Approximate values from a learned model for materials that may not exist (not simulated directly).

TiCo5C6 [Cm], neutral C vacancy, C-rich by ML-r2SCAN meta-GGA => E_f -0.07 eV
crystalline Re3W on amorphous HfO2 by ML-r2SCAN meta-GGA (remark: a learned potential made the glass) => work per unit area to separate the interface without relaxation 2.43 J/m^2
CaIn6Ga [P4/mmm] by ML-r2SCAN meta-GGA => elastic shear modulus 8.6 GPa
triclinic K2Sc2SnS4 [P-1], point defect V_K by ML-DD-RSH-CAM (remark: further charges may be stable) => (0/-1) defect level above the top of the valence band 0.10 eV
TiAs2O7 [C2/c], interstitial H by ML-HSE06 hybrid DFT (remark: further charges may be stable) => (+1/0) defect level above the top of the valence band 3.83 eV
rhombohedral ordered Sr0.25Ca0.75Sn0.5Ge0.5O3 [R3m] by ML-r2SCAN meta-GGA => elastic shear modulus 103 GPa
triclinic C11H10PdF2IN2 [P-1] by ML-HSE06 hybrid DFT => estimated band-gap energy 3.08 eV
monoclinic Nb6O [C2/c], O_Nb + Nb_O antisite pair, charge: 0 by ML-r2SCAN meta-GGA => formation energy of a close antisite pair 4.82 eV
amorphous Si32.1Sc4O51.8N12.2 by ML-r2SCAN meta-GGA (remark: a learned potential made the glass) => form. energy -2.56 eV atom⁻¹
tetragonal SrFe2Ta2O9 [I4/mmm], (105) surface plane by ML-r2SCAN meta-GGA => IP 6.13 eV
triclinic Ga3Ge2MoP4O20 [P-1] by ML-r2SCAN+U => electron band mass 0.67 mₑ
BeHf(SO4)3 [R3c] by ML-HSE06 hybrid DFT => high-frequency dielectric constant 2.39
Y2Ir2Ga3 [C2/m] by ML-r2SCAN meta-GGA => heat of formation -0.86 eV atom⁻¹
monoclinic Hf2Te3 [C2/m], (20-1) surface plane by ML-optB86b-vdW => E_surf 0.33 J/m^2
triclinic ordered Ba0.25Sr0.75VSiO5 [P-1], point defect Vac_O (q = 0), in the oxygen-rich limit by ML-r2SCAN+U => E_f 3.83 eV
cubic Cr3GaO [Pm-3m] by ML-r2SCAN meta-GGA => K0 117 GPa